Source of all values: a machine-learned model estimating the named method's output, not calculations or measurements. Some random noise has been added.

The work of separation obtained with ML-estimated r2SCAN for Ti-ended Ti2AlN(0001) (211 MAX structure) covered first with O at an areal density of 6.5 nm^-2 and then with Ta(110) (remark: not checked against measurements) is about 3.4 J/m2.
The work of separation (relaxed, with the impurity staying on whichever surface gives the lower energy) that ML-estimated r2SCAN assigns to Sb(0001) bonded to TaSi2(10-11) (C40 structure) with 4.1 atoms of H per square nanometre in between (remark: not checked against measurements) is 0.7 J/m².
For a layer of Ir(111) on a substrate of SrF2(110) (fluorite structure) with 3.2e14 Ti atoms per square centimetre sandwiched between them (remark: not checked against measurements), the relaxed separation work (lower of the values for leaving the impurity on the film or on the substrate) expected from ML-estimated r2SCAN is 1.7 J/m2.
Based on ML-estimated r2SCAN, the bulk-to-interface segregation energy for Mg on the Si sublattice at the buried interface of PtTe2 (relaxed from COD 1537197)-covered Si(110) (remark: an idealized interface) is estimated at about -3.31 eV.
When interstitial Mo bound to the TeV complex in silicon is treated with ML-estimated HSE06, the incremental binding energy (separate cluster and interstitial minus the combined complex, all neutral) is about 2.8 eV.
ML-estimated r2SCAN predicts the dopant segregation energy (positive if the dopant prefers the semiconductor interior to every interface site) for the Ta_i defect at the boundary between Ge(001) and a film of ZrN (remark: an idealized interface) to be about -2.8 eV.
What does ML-estimated HSE06 give for the pairwise binding energy of the Br-on-Si substitution and a single Sc interstitial side by side in SiGe (remark: all defects neutral)? 2.38 eV.
Going by ML-estimated r2SCAN, the segregation energy (negative when the best interface site is more stable than a site inside the semiconductor) for H at an interstitial site at an interface site in the amorphous ScTaO4/Si(001) stack (remark: an idealized interface; a learned potential made the glass) should be -0.7 eV.
